ML estimates for possibly hypothetical materials.

According to ML-r2SCAN+rVV10, orthorhombic Cr3C2(001) on tetragonal HfO2(100) (remark: this method failed a lab check) has a work of separation W_sep of 2.1 J m⁻².
At the ML-r2SCAN+rVV10 level, CaSi2B2O8 in P-1 shows an electron effective mass of 0.8 m_0.
According to ML-r2SCAN on a learned potential's paths, Ca migration by the vacancy mechanism in PbCaTi2O7 in Pnma (charge: 2, path: the easiest) has a diffusion energy barrier of 2.7 eV.
At the ML-r²SCAN level, Ca9Mn2N8 in #8 shows an electron effective mass of 4 m_0.
According to ML-r²SCAN, AlMnPdAs2 in #62 has a G of 32 GPa.
According to ML-r2SCAN+rVV10, La2PtO4 in #139 has a formation energy per atom of -2.8 eV/atom.
At the ML-r²SCAN level, Na6Li2MnO6 in #148 shows a static k value of 9.
At the ML-r²SCAN level, a (10-11) slab of CaRu2Zn3 in #191 shows a surface energy of 1.5 J m⁻².
According to ML-r2SCAN with HSE06 band edges, Nb2Se on Si(001), with segregated Er (remark: this method failed a lab check; 4f levels left out) has a ΦBn of 0.3 eV.
At the ML-HSE06 with spin–orbit coupling level, the Hg0.5625Zn0.3125Mg0.125Se/In0.8125Ga0.1875As0.5P0.5 heterojunction on a (001) InP substrate (remark: this method failed a lab check) shows a CBO (In0.8125Ga0.1875As0.5P0.5 relative to Hg0.5625Zn0.3125Mg0.125Se) of 0.4 eV.
At the ML-r2SCAN+rVV10 level, AgYb2SbTe4 in #10 shows a predicted E_gap of 0.0 eV.
According to ML-r2SCAN+rVV10, Ga2B in #140 has a G of 33 GPa.